Values estimated by a neural network for known or invented materials:

Compound; Symmetry; System; Method; Remark; Result
TlSrOI; Pma2, No. 28; -; ML-r2SCAN+rVV10; -; bulk modulus B0 25 GPa
Pm-3m LaPd3(111) on Fd-3m Si(100); -; -; ML-r2SCAN+rVV10 with HSE06 band edges; this method failed a lab check; Schottky barrier to the conduction band 0.7 eV
Hg2GeSe4(001) grown on MgSe(100); -; -; ML-r2SCAN+rVV10 with HSE06 band edges; -; valence band offset ΔEv (positive if lower in the substrate) -0.2 eV
ScTaAlV14Ru2; R-3m, No. 166; -; ML-r2SCAN meta-GGA; -; predicted energy gap 0.0 eV
β-Al0.5Ga1.5O3/β-AlIn0.5Ga0.5O3 heterojunction (substrate: β-Al1.25In0.5Ga0.25O3(001)); -; -; an ML model of a dielectric-dependent hybrid+SOC; this method failed a lab check; valence band offset ΔEv (positive if lower in the second layer) 0.0 eV
SrCa2V2O8(01-12) surface; R-3, No. 148; from the bulk band edges; ML-r2SCAN meta-GGA; -; ionisation energy 6.9 eV
amorphous Si0.56Ta0.25Mg0.19O1.935; -; -; ML-r2SCAN meta-GGA; a learned potential made the glass; predicted band gap Eg including band-tail states 3.9 eV
K2CSi3O9; P21/c; -; ML-DD-r2SCANH with spin-orbit coupling; -; predicted energy gap 9.6 eV
Ti3Sb4(1 2 1) surface; P2/c, No. 13; -; ML-r2SCAN meta-GGA; -; E_surf 0.7 J/m^2
K2In4SbTe4P; P-3, No. 147; -; ML-HSE06 hybrid DFT; -; predicted energy gap 1.2 eV
Zn2Ru3P3(0 0 1) surface; Immm, No. 71; -; ML-RPBE; -; ΔE_H (RPBE) -0.1 eV
CaRu/SiO2 stack; -; -; ML-r2SCAN meta-GGA; "a learned potential made the glass; this method failed a lab check"; metal gate effective work function 3.0 eV